Estimated by a model fitted to DFT

SiC [F-43m], interstitial Sc diffusion, 3C, charge +3 by estimated r2SCAN → migration enthalpy 2.91 eV